| formula | method | remark | separation work [J/m²] |
|---|---|---|---|
| BiTi8O7(010)/AlInN2(010) [wurtzite (10-10)] | ML-r2SCAN+rVV10 | this method failed a lab check | 2.04 |
| V3B4(001)/Bi2MgO6(100) | ML-r2SCAN+rVV10 | this method failed a lab check | 5.63 |
| Pd7Se4(010)/Rb2Se(111) | ML-r2SCAN+rVV10 | this method failed a lab check | 0.90 |
| R-3m Ti5Al2C3(0001) on Fm-3m Ag(100), fit 3 | ML-r2SCAN+rVV10 | this method failed a lab check | 3.34 |
| KTaO3(110)/BaSnO3(110) | ML-r2SCAN+rVV10 | this method failed a lab check | 3.10 |
| ScAuSn(100)/hexagonal Si3N4(10-10) | ML-r2SCAN+rVV10 | this method failed a lab check | 2.07 |
| Mo2GaC(0001)/Ge(100) | ML-r2SCAN+rVV10 | this method failed a lab check | 3.47 |
| CuAu3(110)/Ge(110) | ML-r2SCAN+rVV10 | this method failed a lab check | 2.26 |